These calculated values have been blurred a little, so none is exact

At the approximate HSE06 level, a single Y atom replacing Hf paired with interstitial H at nearest-neighbour distance in polar orthorhombic HfO2 in Pca21 shows a complex binding energy for total charge +1 of -0.07 eV.

According to approximate HSE06, Li substituting for Ga and a single As atom replacing N side by side in wurtzite GaN in P63mc (remark: As_N–Li_Ga can rearrange into a lower defect) has a complex binding energy, As_N(0) + Li_Ga(-1) → As_N–Li_Ga(-1) of 1.75 eV.

According to approximate HSE06, a nearest-neighbor pair of an extra, interstitial O atom and Si substituting for Zr in monoclinic ZrO2 (remark: the host may rearrange around Si_Zr–O_i(+2)) has a binding energy with the Fermi level at the host's own trapped hole's level of 0.22 eV.

According to approximate HSE06, Sn on the Ga site paired with interstitial H in monoclinic Ga2O3 has a binding energy for all-neutral constituents of 0.04 eV.

At the approximate HSE06 level, a complex of Sb at a site normally held by Si and the Zn_Si substitutional defect at nearest-neighbour separation in diamond cubic Si shows a binding energy for Sb_Si(+1) + Zn_Si(-1) → Sb_Si–Zn_Si(0) of 1.1 eV.

At the approximate HSE06 level, C at a Si site paired with a S_O substitution in α-quartz SiO2 (remark: C_Si–S_O can rearrange into a lower defect; the host may rearrange around C_Si–S_O(+2); S_O(+2) may not be converged; the host may rearrange around S_O(+2)) shows a complex binding energy with E_F at the valence band's top of 1.69 eV.

At the approximate HSE06 level, Ga substituting for Hf as a nearest neighbour of substitutional Y on the Zr site in HfZrO4 in Pc (an ordered alloy) (remark: the host may rearrange around Ga_Hf–Y_Zr(+2); the host may rearrange around Ga_Hf(+1); the host may rearrange around Y_Zr(+1)) shows a binding energy for Ga_Hf(+1) + Y_Zr(+1) → Ga_Hf–Y_Zr(+2) of 1.26 eV.

According to approximate HSE06, substitutional F on the O sublattice next to N on the O site in α-Al2O3 (remark: F_O–N_O(+4) may not be converged; the host may rearrange around F_O–N_O(+4); N_O(+4) may not be converged) has a binding energy at E_F = the valence band's top of -1.28 eV.